formula & symmetry & case & method & remark & result \\
\hline
Fe(100)–single-layer PdS$_{2}$ interface & - & - & ML-r2SCAN+rVV10 & - & work per unit area to rigidly separate the interface 4.24 J/m² \\
HgSb$_{2}$ & P-3m1 & - & ML-DFT-r2SCAN & - & modulus of elasticity in shear 12.2 GPa \\
TiPt6Zn5 & C2/m & - & ML-DFT-r2SCAN & - & plasma frequency 4.48 eV \\
GaCrIr$_{2}$ & I4/mmm & (101) surface plane & ML-DFT-r2SCAN & - & work function φ 4.56 eV \\
a-Bi$_{15.8}$Ge$_{12.2}$Si$_{7.9}$O$_{64}$ & - & - & ML-r2SCAN with HSE06's shift & a learned potential made the glass; this method failed a lab check & estimated E$_{Tauc}$ 4.12 eV \\
Ga$_{3}$PSe$_{3}$ & C222$_{1}$ & - & ML-DFT-HSE06 & - & estimated bandgap energy 1.86 eV \\
a-GeSeS (atomic ratio Ge:Se:S = 8:20:72) & - & - & ML-DFT-r2SCAN & a learned potential made the glass & static k value 5.28 \\
Be$_{2}$La$_{3}$B$_{4}$ & C2/m & - & ML-DFT-r2SCAN & - & orientation-averaged linear expansion coefficient α(300 K) 9.3 10⁻⁶/K \\
LaFe2Al5 & Immm & - & ML-DFT-r2SCAN & - & plasma frequency 2.81 eV \\
Nb2PtIr5 & Amm2 & - & ML-DFT-r2SCAN & - & plasma frequency 4.17 eV \\
a-Ta$_{15.5}$Al$_{12.2}$La$_{6.1}$O$_{66.2}$ & - & - & ML-r2SCAN with HSE06's shift & a learned potential made the glass; this method failed a lab check & estimated E$_{Tauc}$ 5.01 eV \\
ZnTe & - & neutral Zn vacancy, Zn-rich growth conditions & ML-r2SCAN+rVV10 & - & E$_{form}$ 2.49 eV \\